ML-DFT (r2SCAN) gives a (102)-oriented EuAgOSe surface (space group P4/nmm) a surface energy γ of 0.6 J/m2. ML-DFT (r2SCAN) predicts that the (10-11) surface of Mo2Ir2N (space group P63/mmc) has a surface energy γ of 2.9 J/m2. ML-DFT (r2SCAN) predicts that a (111)-oriented MgAg3N surface (space group P21/c) has a surface energy γ of 1.0 J/m2. ML-r2SCAN+rVV10 predicts that the (110) surface of CaGd12TeO19 (space group P21) has a surface energy γ of 1.1 J/m2. ML-RPBE gives the (001) surface of Cu3Pd4 (space group I4/mmm) a surface energy γ of 1.2 J/m2. ML-DFT (r2SCAN) gives the (0110) surface of Ni4Cu2Al (space group P21/m) a surface energy γ of 2.0 J/m2. ML-r2SCAN+U gives a (100)-oriented Ba3Ga2TiO8 surface (space group P4/mmm) a surface energy γ of 1.0 J/m2. ML-r2SCAN+rVV10 gives the (100) surface of Hg8Cd3MnS12 (space group P1) a surface energy γ of 0.4 J/m2.